compound & symmetry & method & result \\
\hline
Tl4Br3F & Immm & ML-r2SCAN+SOC & magnitude of the valence-band spin splitting 0.0 meV \\
Au2SrCaSb2 & P6_3/mmc & ML-r2SCAN+rVV10 & R(650 nm) 48 % \\